About these data: all values are estimated by a machine-learned model of the named method and are neither calculated nor measured. Some random noise has been added.

For the relaxed separation energy per unit area for an interface holding a sheet density of 1.3e15 chlorine atoms per cm² between nickel(111) and Hf-terminated orthorhombic perovskite-type strontium hafnate (010) (remark: this method failed a lab check: a work of adhesion's change between two substrates), the ML-predicted r2SCAN+rVV10 value is 0.9 J m⁻².
Modelling the iron interstitial at an interface site in the ScRu/silicon(100) stack (remark: an idealized interface) with ML-predicted r²SCAN, one finds that the interfacial segregation energy (energy at the preferred interface site, taking the semiconductor interior as zero) is -2.4 eV.
For the binding energy (positive if they attract) (between neutral defects) of Oᵢ-F_{As} in B3 aluminum arsenide, ML-predicted HSE yields 4.2 eV.
Property: relaxed work of separation; system: an overlayer of cobalt(0001) on rock salt-type titanium nitride (110) with 6.3e14 atoms/cm² of oxygen at the buried interface (remark: this method has passed no lab check, and failed one on pairs that react); ML-predicted r2SCAN+rVV10 value: 1.30 J m⁻².
The relaxed separation energy per unit area obtained with ML-predicted r²SCAN for nickel(111) deposited over 1/2 ML of carbon on zirconia(001) (baddeleyite type) (remark: not checked against measurements) is about 0.71 J m⁻².
Using ML-predicted r2SCAN+rVV10, we find that the film-substrate work of separation (including relaxation, with the impurity remaining on the surface where it is more stable) for rock salt-type titanium nitride (110) coated with chromium(110), with an amount of fluorine equivalent to 0.42 ML at the boundary (remark: this method has passed no lab check, and failed one on pairs that react) is 0.9 J m⁻².
The ML-predicted HSE binding energy (positive if they attract) (between neutral defects) for the Ag-Mo pair (Ag_Si–Mo_Si) in Si is 0.4 eV.
The table lists the ML-predicted HSE association energy (neutral defects, positive = bound) for a complex of a Br dopant on a Te site and an Au dopant on a Zn site in ZnTe (#216) as 1.9 eV.
Note that the ML-predicted r²SCAN best-site segregation energy (interface minus semiconductor interior) for one chromium atom in an interstitial position at the interface that germanium(110) forms with rhenium (remark: an idealized interface) is -3.0 eV.
The table lists the ML-predicted r²SCAN segregation energy (negative when the best interface site is more stable than a site inside the semiconductor) for an extra chromium atom between lattice sites at the buried interface of osmium-covered SiGe(100) (remark: an idealized interface) as -2.1 eV.
